# Neural-network predictions (not first-principles results)

[ML-HSE06] K2ScNpS4 (space group P2/m): predicted band-gap energy = 1.29 eV
[ML-HSE06] Hg2Fe(BO3)2 (space group P-1): predicted band-gap energy = 1.43 eV
[ML-HSE06] KAg2Cl3 (space group Cmcm): predicted band-gap energy = 3.39 eV
[ML-HSE06] NbZn2Au15Li2 (space group Pm): predicted band-gap energy = 0.00 eV
[ML-HSE06] C20H13N3S (space group P-1): predicted band-gap energy = 2.73 eV
[ML-evGW0] B2CSe (space group I-42d): predicted band-gap energy = 2.38 eV
[ML-HSE06] Ag4SbS5 (space group C2/c): predicted band-gap energy = 0.00 eV
[ML-DD-r²SCANH] KTeOF5 (space group P4/nmm): predicted band-gap energy = 8.93 eV
[ML-GW (G0W0 from HSE06)] CrCoSi (space group Pnma): predicted band-gap energy = 0.42 eV
[ML-GW (G0W0 from HSE06)] Li10Y3Ti2S15 (space group P1): predicted band-gap energy = 1.98 eV
[ML-HSE06] Sc8SiTe3S3 (space group R-3m): predicted band-gap energy = 0.00 eV
[ML-HSE06] PdCd3Zn4Sn8Sb16 (space group I-4): predicted band-gap energy = 0.00 eV
[ML-HSE06] Cs3Cu8O7 (space group I4/m): predicted band-gap energy = 1.58 eV
[ML-evGW0] NdNbSe4 (space group C2/c) (remark: 4f levels left out): predicted band-gap energy = 1.47 eV
[ML-HSE06] LiPdF5 (space group C2/c): predicted band-gap energy = 2.90 eV
[ML-HSE06] Ba2GeSe4 (space group Ama2): predicted band-gap energy = 2.78 eV
[ML-HSE06] Cs7KGe4Cl24 (space group Fm-3m): predicted band-gap energy = 3.29 eV
[ML-HSE06] Ba2MgTe4 (space group I4/mmm): predicted band-gap energy = 0.00 eV
[ML-HSE06] Cs2CdSiSe4 (space group C2/c): predicted band-gap energy = 2.97 eV
[ML-HSE06] KRb3AgSb2P3N2 (space group P1): predicted band-gap energy = 1.77 eV
[ML-HSE06] C12H14O5S (space group P-1): predicted band-gap energy = 4.38 eV
[ML-HSE06] Cs4Bi2O5 (space group Cmcm): predicted band-gap energy = 3.60 eV
[ML-HSE06] YHICl (space group Cc): predicted band-gap energy = 4.23 eV
[ML-HSE06] Lu2Bi3Sb3O12 (space group P21/m): predicted band-gap energy = 2.73 eV